Surrogate-model predictions

monoclinic HfO$_{2}$, Mg-Si pair (Mg$_{Hf}$–Si$_{O}$) / surrogate HSE06 hybrid DFT (remark: shallow levels aren't counted) / (4+/2+) transition level below the conduction band: 3.38 eV
monoclinic ZrO$_{2}$ (space group P2$_{1}$/c, #14), Mg-Co pair (Mg$_{Zr}$–Co$_{i}$) / surrogate HSE06 hybrid DFT (remark: shallow levels aren't counted) / donor ionization energy (1+/0): 3.38 eV
α-quartz SiO2 (space group P3221), Al on Si's site next to Y on Si's site / ML-estimated HSE06 hybrid DFT (remark: shallow levels aren't counted) / donor ionization energy (1+/0): 6.71 eV
alpha-Al2O3 (space group R-3c), Ga on Al's site next to N on O's site / ML-HSE06 hybrid DFT (remark: shallow levels aren't counted) / (4+/3+) transition level below the conduction band: 8 eV
wurtzite GaN (space group P63mc), W on Ga's site next to interstitial Ni / ML-estimated HSE06 hybrid DFT (remark: shallow levels aren't counted) / (2+/1+) double donor level below the conduction band: 1.43 eV